ML-DFT-r2SCAN predicts that Mg₁₀Zr₂Ta₃Ti₃Nb₂O₂₀ [Pm] has a T_vis of a 10 nm film of 53.6 %.
ML-DFT-r2SCAN gives CaZnS₂ [Cm] a hole polaron effective mass of 1.83 mₑ.
ML-DFT-r2SCAN predicts that AlAgSeO₃ [I4mm] has an electronic polarizability of 9.8 Å³ per formula unit.
ML-r2SCAN+U shifted to the HSE06 gap gives Tl₃WF₆ [C2/m] an α_dir(589 nm) of 0.2 per μm.
ML-DFT-r2SCAN predicts that Gd2Al2Si3Te12 [I41/acd] has a maximum on-site magnetic moment of 7.2 μB.
ML-r2SCAN+U predicts that Cu₂HF₃ [P4/nmm] has a predicted E_g^dir of 2.08 eV.
ML-r2SCAN+U shifted to the HSE06 gap predicts that BaMn₂O₄ [P2₁/m] has an optical constant n at 589 nm of 2.09.
ML-DFT-r2SCAN predicts that Zr₂CuGe₃ [Cm] has an ω_p,max of 3.68 eV.
ML-DFT-r2SCAN gives YPd₂Au₁₀ [Fmmm] a solar absorptance at zero transmittance of 35.6 %.
ML-r2SCAN + SOC gives Na₂Mo₃O₁₀ [C2/c] a r²SCAN bandgap including SOC of 3.60 eV.
ML-r2SCAN+U predicts that NiSiO3 [Pbca] has a Poisson ratio of 0.263.
ML-DFT-r2SCAN predicts that V₅Ge [Cmmm] has an imaginary dielectric function ε_2(633 nm) of 23.7.